Properties predicted by machine learning for real and hypothetical materials:

Within ML-DFT (r2SCAN), Hf3ScZr3 (P6_3/m) is found to have an interband ε2 (1.25 eV) of 33.

Ca8PtSb2 (C2/m) was studied in ML-DFT (r2SCAN), where its magnetic moment equals 0.06 μB per atom.